Estimates, from a fitted model

Columns: ML-estimated average atomic volume [Å³ per atom]; ML-estimated linear thermal expansion coefficient [10⁻⁶/K]; ML-estimated Debye θ [K]; ML-estimated formation enthalpy [eV/atom]
C10HgO10Zr2 15.6 10 298 -1.20
AlH11C4S2N2 10.8 26 286 -0.23
CeGePd2 19.3 15 202 -0.87
Al2HSc3O8 10.3 7.9 678 -3.46
Sr2Sb2Te3O2 27 19 193 -1.48
InP0.72Sb0.28 28 5.0 263 -0.28
LiH4SeBrO4 12.7 32 255 -1.06
Rb2Ga2B2S7 25 21 222 -0.99
Cs3Mn2F9 18.9 26 189 -2.98
Ti3La2Cs6H2Br22 34 30 125 -1.82
FeNdB4 10.3 8 686 -0.55
CuP5H5N3O5 11.7 16 355 -1.15
V2SO2 11.9 12 478 -2.12
Co2InPr4Si4 21 11 306 -0.73
Mo6HgO8 12.4 10 343 -1.61
Cs2PtB0.03C1.97 29 21 170 -0.13